| Formula | Functional | Remark | Result |
|---|---|---|---|
| monolayer arsenene on Ga(010) | ML-r2SCAN+rVV10 | - | unrelaxed work of separation W$_{sep}$ 0.92 J m-2 |
| hexagonal TiSe (10$\bar{1}$0)/rhombohedral MgCN$_{2}$ (01$\bar{1}$2) contact | ML-r2SCAN+rVV10 with HSE06 band edges | this method failed a lab check | electron Schottky barrier 2.28 eV |